Approximate values: calculated results with some random noise added.

Approximate r2SCAN+rVV10 with HSE06 band edges | the 2D heterostructure Bi2Te2Se/antimonene (remark: unreliable, as it has next to no gap; this method failed a lab check: barrier for holes) | valence band offset (antimonene relative to Bi2Te2Se) | 0.4 eV
Estimated valence band offset (GaS relative to HfNBr) for the 2D heterostructure HfNBr/GaS (remark: this method failed a lab check: barrier for holes) (approximate r2SCAN+rVV10 with HSE06 band edges): 0.46 eV.
The approximate r2SCAN+rVV10 with HSE06 band edges result for the conduction band offset (SiH relative to HfNCl) of SiH on HfNCl is 1.68 eV.
Within the approximate r2SCAN+rVV10 with HSE06 band edges approximation, the valence band offset (C relative to MgTe) for a cubic C(111)/MgTe(10-10) heterostructure takes the value about -1.33 eV.
Entry for substitutional In on Si site 2 of plane 3, with 4 Si nearest neighbors, in sample 3 of an amorphous Ti0.33Si0.67 contact to Si: approximate r2SCAN (VASP, relaxed) change in n-type Schottky barrier height = about 0.08 eV.
The short answer is that the approximate r2SCAN (VASP, relaxed) change in n-type Schottky barrier height for C at void site 2 (no neighbors) in the film of an a-Ti0.33Si0.67/Si contact (sample 3) is -0.03 eV.
Result for the 2D heterostructure Bi2Te2S/MoSi2N4, approximate r2SCAN+rVV10 with HSE06 band edges level, conduction band offset (Bi2Te2S relative to MoSi2N4): -1.5 eV.
The entry for Mg migration by the vacancy mechanism in Ga2O3 (C2/m, β-phase, on Ga's site, paired with a vacancy of Ga, charge -4) (remark: The guest and the vacancy have formal charges of one sign, so they may repel, and be kept together only by the definition) records the approximate HSE06 highest transition state energy for dopant hopping as about 1.99 eV.
Method: approximate r2SCAN+rVV10 with HSE06 band edges; property: conduction band offset (In2Se3-tet relative to GaSe); structure: the 2D heterostructure In2Se3-tet/GaSe; value: about -0.32 eV.
The entry for Zn in place of Ga or In at the interface of In0.5Ga0.5As on InP(001) (1.43×10¹⁴ per cm²) records the approximate HSE06 energy of the In-site substitutional defect in the first atomic layer on the InP side, relative to the primary interface site as 0.11 eV.
Result for Hf substituting for Si next to Hf substituting for Si (Hf_Si–Hf_Si) in alpha-quartz SiO2 (P3221, No. 154), approximate PBE0 level, E(0/-) - E_VBM: 7.3 eV.
Using approximate r2SCAN, we find that the highest transition state energy for dopant hopping for O-vacancy-assisted migration of O-site C in rutile GeO2 (P42/mnm, No. 136, neutral, unpaired electrons: 2) (remark: In HSE06 the form with 0 unpaired electrons is 0.08 eV lower, and its own barrier is 2.84 eV) is 2.89 eV.
System: the 2D heterostructure GeBi2Te4/CdI2; functional: approximate r2SCAN+rVV10 with HSE06 band edges; conduction band offset (GeBi2Te4 relative to CdI2): -0.88 eV.
Approximate HSE06 | Cu as an interstitial at the interface of Si0.75Ge0.25 on Si(110) (1.19×10¹⁴ per cm²) (remark: the alloy is an ordered stand-in) | partition energy ΔE_part (Si0.75Ge0.25 − Si) | 0.08 eV
Based on approximate HSE06, the association energy (neutral pair from neutral constituents, positive = bound) for Li in an interstitial position next to substitutional Sn (Li_i–Sn_Si) in c-Si is estimated at about -0.36 eV.
The approximate r2SCAN+rVV10 with HSE06 band edges number for the conduction band offset (CuNbO3 relative to NaMgAs) of a CuNbO3(021)/NaMgAs(101) heterostructure is -1.00 eV.
Question: For ErAu in contact with AlN(0001) (remark: this method failed its lab check; 4f levels left out), what is the Schottky barrier to the valence band in approximate r2SCAN with HSE06 band edges? Answer: 2.65 eV.
The entry for Ge migration by the vacancy mechanism in AlAs (F-43m, zinc-blende, on Al's site, paired with a vacancy of Al, charge -2) records the approximate HSE06 highest transition state energy for dopant hopping as about 2.20 eV.
